Surrogate-model predictions

At the ML-predicted r2SCAN+rVV10 level, NbAs2(20-1)/PdGe(101) shows a W_sep of 1.92 J m-2.
According to ML-predicted r2SCAN+rVV10, Pd2B(010)/NbAs(001) has a W_sep of 3.49 J m-2.
According to ML-predicted r2SCAN+rVV10, Pm-3m TmIn3(111) on Pnnm Zr2Se(010) has a W_sep of 2.07 J m-2.
At the ML-predicted r2SCAN+rVV10 level, MgAg(100)/NiSi2(111) shows a W_sep of 2.04 J m-2.
At the ML-predicted r2SCAN+rVV10 level, P213 PtAl(110) on Pm-3m Ca3BiN(110) (remark: this method failed a lab check: work of separation) shows a W_sep of 2.28 J m-2.
At the ML-predicted r2SCAN+rVV10 level, Hf(0001)/ZrC(100) shows a W_sep of 3.24 J m-2.
At the ML-predicted r2SCAN+rVV10 level, ThIr5(11-21)/Cd(0001) shows a W_sep of 2.76 J m-2.
At the ML-predicted r2SCAN+rVV10 level, Ti3AlC(100)/YP(100) shows a W_sep of 3.13 J m-2.
According to ML-predicted r2SCAN+rVV10, V2AlC(0001)/HoN(100) (remark: this method failed a lab check: work of separation) has a W_sep of 3.15 J m-2.
According to ML-predicted r2SCAN+rVV10, Zr3AlN(001)/NbIr(100) has a W_sep of 4.69 J m-2.
According to ML-predicted r2SCAN+rVV10, Mg(10-10)/t-ZrO2(001) (remark: this method failed a lab check: work of separation) has a W_sep of 1.08 J m-2.
At the ML-predicted r2SCAN+rVV10 level, Li(110)/Ti-terminated Ti2SnC(0001) (remark: this method has passed no lab check, and failed one on pairs that react) shows a W_sep of 2.04 J m-2.
According to ML-predicted r2SCAN+rVV10, ScPd3(110)/Ta(100) has a W_sep of 4.39 J m-2.
According to ML-predicted r2SCAN+rVV10, Pt3Te4(0001)/TbPO4(100) (remark: this method failed a lab check: work of separation) has a W_sep of 0.31 J m-2.
According to ML-predicted r2SCAN+rVV10, V2AlC(0001)/NiSi(111) has a W_sep of 4.96 J m-2.
At the ML-predicted r2SCAN+rVV10 level, Nb3Al2C(100)/ZrGeO4(001) (remark: this method failed a lab check: work of separation) shows a W_sep of 2.23 J m-2.
According to ML-predicted r2SCAN+rVV10, P4/nmm HfSiS(001) on P-3m1 BaMg2P2(10-11) (remark: this method failed a lab check: work of separation) has a W_sep of 0.46 J m-2.
According to ML-predicted r2SCAN+rVV10, AuSn(10-10)/LiF(100) (remark: this method failed a lab check: work of separation) has a W_sep of 0.25 J m-2.
According to ML-predicted r2SCAN+rVV10, TbTe(100)/BaS3(001) (remark: this method failed a lab check: work of separation) has a W_sep of 1.05 J m-2.
According to ML-predicted r2SCAN+rVV10, P4/mmm NbIr(100) on Pnma CaZrO3(100) (remark: this method failed a lab check: work of separation) has a W_sep of 2.36 J m-2.
According to ML-predicted r2SCAN+rVV10, monoclinic MoO2(010)/Ta4AlC3(0001) has a W_sep of 3.81 J m-2.
At the ML-predicted r2SCAN+rVV10 level, VRh3(100)/K3AuO(100) (remark: this method failed a lab check: work of separation) shows a W_sep of 1.22 J m-2.
According to ML-predicted r2SCAN+rVV10, Au(110)/ZrSi2(021) has a W_sep of 2.6 J m-2.
According to ML-predicted r2SCAN+rVV10, Fm-3m NdSb(100) on P-6m2 WN(10-10) has a W_sep of 1.37 J m-2.
At the ML-predicted r2SCAN+rVV10 level, Mo3Te4(10-11)/SrAg5(0001) shows a W_sep of 1.33 J m-2.
At the ML-predicted r2SCAN+rVV10 level, Cd(10-10)/Hf2Si(101) shows a W_sep of 2.28 J m-2.
At the ML-predicted r2SCAN+rVV10 level, P-3m1 Mg3Sb2(0001) on Fm-3m NaCl(100) shows a W_sep of 0.47 J m-2.
At the ML-predicted r2SCAN+rVV10 level, I41/amd Sn(110) on Pm-3m SrMg(100) shows a W_sep of 1.84 J m-2.
At the ML-predicted r2SCAN+rVV10 level, TiRe(110)/MoO3(100) (remark: this method failed a lab check: work of separation) shows a W_sep of 3.13 J m-2.
At the ML-predicted r2SCAN+rVV10 level, TiSi(001)/MoP2(021) shows a W_sep of 2.45 J m-2.
According to ML-predicted r2SCAN+rVV10, tetragonal MoO2(101)/Ta2GaC(0001) has a W_sep of 3.84 J m-2.
According to ML-predicted r2SCAN+rVV10, RuAl(110)/PrN(100) (remark: this method failed a lab check: work of separation) has a W_sep of 2.06 J m-2.